Approximate values from a learned model for materials that may not exist.

CdSe(11-20) (P6_3mc) with a FeNi3(111) (Pm-3m) overlayer by ML-r²SCAN+rVV10 (remark: this method failed a lab check) → work of interfacial separation 1.51 J m-2
Pmmn Cu3Al(100) on P-3m1 HfTe2(0001) by ML-r²SCAN+rVV10 (remark: this method failed a lab check) → work of interfacial separation 0.62 J m-2
I4/mmm Ca2ZnN2(001) on F-43m DyNiSb(100) by ML-r²SCAN+rVV10 (remark: this method failed a lab check) → work of interfacial separation 1.36 J m-2
TaIr3(100) (Pm-3m) with a CuI(100) (F-43m) overlayer by ML-r²SCAN+rVV10 (remark: this method failed a lab check) → work of interfacial separation 2.35 J m-2
Cmcm ScSi(111) on I4/mmm Gd2BiO2(101) by ML-r²SCAN+rVV10 (remark: this method failed a lab check) → work of interfacial separation 1.27 J m-2
NaBr(100) (Fm-3m) with a NdNbO4(010) (C2/c) overlayer by ML-r²SCAN+rVV10 (remark: this method failed a lab check) → work of interfacial separation 0.57 J m-2
Y3GaO6(110) (Cmc2_1) with an YPd3(100) (Pm-3m) overlayer by ML-r²SCAN+rVV10 (remark: this method failed a lab check) → work of interfacial separation 1.65 J m-2
Cu(110) (Fm-3m) with a Mo3Ga(111) (Pm-3n) overlayer, lattice match 4 by ML-r²SCAN+rVV10 (remark: this method failed a lab check) → work of interfacial separation 4.22 J m-2
Pm-3m FeCo(110) on F-43m GaAs(110) by ML-r²SCAN+rVV10 (remark: this method failed a lab check) → work of interfacial separation 2.45 J m-2
SrTe(100) (Fm-3m) with a ZnSb(010) (Pbca) overlayer by ML-r²SCAN+rVV10 (remark: this method failed a lab check) → work of interfacial separation 0.37 J m-2
KHoS2(0001) (R-3m) with a Cu6Sn5(110) (C2/c) overlayer by ML-r²SCAN+rVV10 (remark: this method failed a lab check) → work of interfacial separation 0.50 J m-2
GdVO4(100) (I4_1/amd) with a KLaO2(0001) (R-3m) overlayer by ML-r²SCAN+rVV10 (remark: this method failed a lab check) → work of interfacial separation 0.36 J m-2
Pmn21 TaIrTe4(001) on Pmmn Ag3Sn(001) by ML-r²SCAN+rVV10 (remark: this method failed a lab check) → work of interfacial separation 0.57 J m-2
P-3m1 MgBr2(0001) on Fm-3m Rb2O(111) by ML-r²SCAN+rVV10 (remark: this method failed a lab check) → work of interfacial separation 0.15 J m-2
BaHfN2(001) (P4/nmm) with a TaS2(0001) (P6_3/mmc) overlayer by ML-r²SCAN+rVV10 (remark: this method failed a lab check) → work of interfacial separation 1.07 J m-2
Bi(01-12) (R-3m) with a Ta3AlC2(0001) (P6_3/mmc) overlayer by ML-r²SCAN+rVV10 (remark: this method failed a lab check) → work of interfacial separation 2.37 J m-2
Al4CO4(010) (Cmc2_1) with a La(0001) (P6_3/mmc) overlayer by ML-r²SCAN+rVV10 (remark: this method failed a lab check) → work of interfacial separation 1.71 J m-2
K2Te(110) (Fm-3m) with a TiO2(101) (I4_1/amd) overlayer by ML-r²SCAN+rVV10 (remark: this method failed a lab check) → work of interfacial separation 0.63 J m-2
BaTiO3(110) (P4mm) with a Cu2GeTe3(010) (Imm2) overlayer by ML-r²SCAN+rVV10 (remark: this method failed a lab check) → work of interfacial separation 0.56 J m-2
Ta3B2(110) (P4/mbm) with a PdCu3(110) (Pm-3m) overlayer by ML-r²SCAN+rVV10 (remark: this method failed a lab check) → work of interfacial separation 4.70 J m-2
CuInS2(110) (I-42d) with a RbLaO2(10-14) (R-3m) overlayer by ML-r²SCAN+rVV10 (remark: this method failed a lab check) → work of interfacial separation 0.71 J m-2
Ta2O5(100) (C2/c) with a TiN(100) (Fm-3m) overlayer by ML-r²SCAN+rVV10 (remark: this method failed a lab check) → work of interfacial separation 1.51 J m-2
CaGeN2(110) (I-42d) with an Ir3Si(101) (I4/mcm) overlayer by ML-r²SCAN+rVV10 (remark: this method failed a lab check) → work of interfacial separation 2.56 J m-2
Fm-3m NaBr(110) on Immm KO(001) by ML-r²SCAN+rVV10 (remark: this method failed a lab check) → work of interfacial separation 0.16 J m-2